However they are worded, all statements below give machine-learned estimates of the named method's results, not calculations or measurements. Some random noise has been added.

Result for interstitial Al attached to a vacant site bordered by three Be in substitutional positions in germanium, surrogate HSE06 level, capture energy (drop in energy on adding one neutral interstitial to the neutral cluster): about 3.06 eV.
Based on surrogate HSE06, the complex binding energy (sum of the two neutral formation energies minus that of the neutral pair) for the 1NN complex of the H-on-Si substitution with the W_Si substitutional defect in silicon is estimated at about 2.34 eV.
When the vacancy-dopant cluster Se2Zn2V in Si (Fd-3m) (remark: all defects neutral) is treated with surrogate HSE06, the total binding energy is 9.17 eV.
If you need the pair binding energy (energy of the isolated neutral defects minus that of the neutral pair) for one Pt atom in place of a host Si atom and La at a site normally held by Si side by side in Si, surrogate HSE06 gives 1.8 eV.
With exchange and correlation described by surrogate HSE06, the binding energy (energy released when two neutral defects form a neutral pair) for substitutional Ca paired with substitutional Ga at nearest-neighbour distance in silicon is 1.03 eV.
[surrogate HSE06] The neutral-interstitial binding energy for the complex formed when Co at an interstitial site joins a cluster of two In substituted next to a vacancy in Ge (Fd-3m) is about 2.0 eV.
Evaluating the incremental interstitial binding energy for a vacancy whose nearest neighbours include three Bi in Si (Fd-3m) after capturing Cl at an interstitial site (remark: all defects neutral) with surrogate HSE06 gives 1.91 eV.
We consider a vacancy decorated with two Al and one In on adjacent substitutional sites in Si (Fd-3m) (remark: all defects neutral), for which the surrogate HSE06 total vacancy-dopant binding energy is about 4.03 eV.
Our surrogate HSE06 estimate of the interstitial-to-cluster binding energy for one Ta atom in an interstitial position trapped by a vacancy decorated with four Se on adjacent substitutional sites in Si (remark: all defects neutral) is 0.6 eV.
Here the pairwise binding energy for the nearest-neighbour configuration of a single Zr interstitial and the Ti_i defect in Ge (Fd-3m) (remark: all defects neutral) is given by surrogate HSE06 as about 1.62 eV.
At the surrogate HSE06 level, the interstitial-to-cluster binding energy for an interstitial C atom added to a monovacancy with two P substituted in its first shell in Si (remark: all defects neutral) is 3.3 eV.
Within the surrogate HSE06 approximation, the attachment energy (one extra neutral interstitial joining a neutral cluster, positive if bound) for a vacancy with four Si on neighbouring lattice sites in Ge with an interstitial Pd atom attached takes the value 4.2 eV.
Estimated pair stabilization energy (energy saved by combining two neutral defects into a neutral complex) for SiGe containing one Fe atom in an interstitial position and Hf substituting for Ge as nearest neighbours (surrogate HSE06): 2.03 eV.
The surrogate HSE06 pair binding energy for Bi at a site normally held by Ge paired with Al at an interstitial site at nearest-neighbour distance in Ge (Fd-3m) (remark: all defects neutral) is 0.4 eV.
